A fitted model's guesses (not first-principles results).

We ran an ML model of the study of a defect (r2SCAN+rVV10, against HSE06's band edges, with one trapped carrier's self-interaction removed) on interstitial chlorine (Cl_i) in AgMg2GaTe4 (space group I-42m) (remark: further charges may be stable) and found that its E_f(defect) at E_F = (E_V + E_C)/2 for the most favorable chemical potentials is 1.86 eV.
When CeHfTi4N8 (3 1 1) (space group Amm2) is calculated with ML-r²SCAN, the surface energy is 1.49 J/m2.
When Y3NbGe2S11 (space group P-1) is calculated with ML-r2SCAN+rVV10 and HSE06, the static ε_r is 15.4.
When Fd-3m YIr2(110) on P4/mmm NbRu(101) is calculated with ML-r2SCAN+rVV10 (remark: this method failed a lab check), the work of separation per unit area is 4.58 J/m2.
When cesium lead chloride (110) [Pm-3m]/bismuth oxyselenide (103) [I4/mmm] is calculated with ML-r2SCAN+rVV10 with HSE06 band edges, the valence-band offset (CsPbCl3 minus Bi2O2Se) is 0.54 eV.
We ran ML-r2SCAN+rVV10 with HSE06 band edges on ML molybdenum disulfide/tantalum disulfide (remark: this method failed a lab check) and found that its φ_Bn is 1.71 eV.
We ran ML-r²SCAN on FrLi2SiF8 (space group P212121) and found that its predicted E_g is 1.88 eV.
When ordered MgSiSb1.5P0.5 (space group C2) is calculated with ML-r2SCANh, the static ε_r is 11.4.
We ran ML-r²SCAN on a neutral missing silicon atom (Va_Si) in V2Mn3Si (space group Cmmm) (Si-rich) and found that its formation energy is 3.19 eV.
We ran ML-r2SCAN+rVV10 with HSE06 band edges on lead titanate (100) [P4mm]/arsenic telluride (201) [C2/m] and found that its valence-band offset (PbTiO3 minus As2Te3) is -0.77 eV.
We ran ML-r2SCAN+U on Mn4SiO4(TeO3)Cl2 (space group P21/m) and found that its m_e* is 7.0 mₑ.
We ran ML-r²SCAN on a neutral missing selenium atom (VSe) in CaSc2HfSe6 (space group Cmcm) (Se-rich) and found that its formation energy is 3.91 eV.
When magnesium(0001)/calcium titanate (001) is calculated with ML-r2SCAN+rVV10 with HSE06 band edges, the φ_Bn is -0.03 eV.
We ran ML-r2SCAN+rVV10 with HSE06 band edges on P4/mmm PdHg(110) on P-4m2 Si3Ge(112) [diamond structure (110)] (remark: this method failed a lab check) and found that its φ_Bn is 0.53 eV.
When Al0.3125Ga0.6875As0.4375P0.5625/In0.0625Al0.9375As0.625P0.375 on GaAs(001) is calculated with ML-HSE06 with spin–orbit coupling (remark: this method failed a lab check), the valence-band offset (Al0.3125Ga0.6875As0.4375P0.5625 minus In0.0625Al0.9375As0.625P0.375) is 0.32 eV.
When CaPd2Au (1 1 1) (space group P4/mmm) is calculated with ML-r²SCAN, the E_vac − E_F is 3.73 eV.